compound  theory  remark  electron barrier from the first layer into the second [eV]
β-AlIn0.5Ga0.5O3/β-AlGaO3 on β-In2O3(001)  an ML model of a dielectric-dependent hybrid+SOC  this method failed a lab check  0.4
β-Al0.75Ga1.25O3/β-Al1.5In0.5O3 on β-Ga2O3(−201)  an ML model of a dielectric-dependent hybrid+SOC  this method failed a lab check  0.4